Estimated by a model fitted to DFT

With ML-HSE06, we obtain for a P_Si substitution next to a Be atom at an interstitial site in 3C-SiC a binding energy (positive if they attract) (Fermi level at mid-gap) of -1.09 eV.
Calculations on a F_i interstitial next to an extra, interstitial Fe atom in α-Al2O3 (space group R-3c) with estimated HSE06 yield a reaction energy gain for F_i(0) + Fe_i(+2) → F_i–Fe_i(+2) of 1.45 eV.
With ML-HSE06, we obtain for a complex of an I atom occupying a N site and a Li_i interstitial in alpha-GaN (remark: shallow levels aren't counted) a position of the +3/+1 level above the VBM of 2.43 eV.
Calculations on the Ga_Si-Zn_Si pair in quartz (SiO2) (space group P3221) with estimated HSE06 yield a binding energy for all-neutral constituents of 1.29 eV.
Calculations on Nb on Sn's site next to interstitial Cu in cassiterite (SnO2) with ML-HSE06 (remark: shallow levels aren't counted) yield a E(+3/+2) − E_VBM of 1.11 eV.
With surrogate HSE06, we obtain for the As-on-In substitution and one Cu atom in an interstitial position on neighbouring sites in c-In2O3 (remark: shallow levels aren't counted) a thermodynamic +3/+1 level above the valence band of 1.72 eV.
With ML-estimated r2SCAN, we obtain for Fe(Hf) diffusing via V(Hf) [-3] in monoclinic HfO2 a migration enthalpy of 2.93 eV.
Calculations on interstitial F next to interstitial N in monoclinic ZrO2 (space group P21/c) with estimated HSE06 (remark: shallow levels aren't counted) yield a transition level above valence band (+3/+2) of 0.53 eV.